# Learned estimates of DFT results for possibly hypothetical materials (not calculations)

ML-DFT (r2SCAN) run on W host with Al solute at T = 450 K finished: GB segregation free energy = -0.58 eV
ML-DFT (r2SCAN) run on Ir host with Pt solute at T = 550 K finished: GB segregation free energy = -0.33 eV
ML-DFT (r2SCAN) run on Al host with P solute at T = 550 K finished: GB segregation free energy = -0.59 eV
ML-DFT (r2SCAN) run on Ir host with Zr solute at T = 800 K finished: GB segregation free energy = -0.74 eV